Estimates for ideal, clean interfaces

formula & method & remark & work of separation [J/m²] \\
\hline
film of Mo2GaC (10-10) on CuInO2 (01-12) & ML-estimated r2SCAN+rVV10 & this method failed a lab check: work of separation & 1.05 \\
Pm-3m MgAu(100) on P63/mmc TaS2(0001) & ML-estimated r2SCAN+rVV10 & - & 2.18 \\
film of GaSb (111)A on CaCd2As2 (0001) & ML-estimated r2SCAN+rVV10 & - & 0.65 \\
film of MoC (10-11) on Ti2O (0001) & ML-estimated r2SCAN+rVV10 & - & 5.22 \\
film of Ag2BaSnS4 (100) on SrCuAs (0001) & ML-estimated r2SCAN+rVV10 & - & 1.12 \\
film of t-HfO2 (101) on CrBr3 (0001) & ML-estimated r2SCAN+rVV10 & - & 0.34 \\
film of SrHg (100) on WB (001) & ML-estimated r2SCAN+rVV10 & - & 2.25 \\
Im-3m W(110) on P-43m Cu3NbSe4(100) & ML-estimated r2SCAN+rVV10 & this method failed a lab check: work of separation & 1.77 \\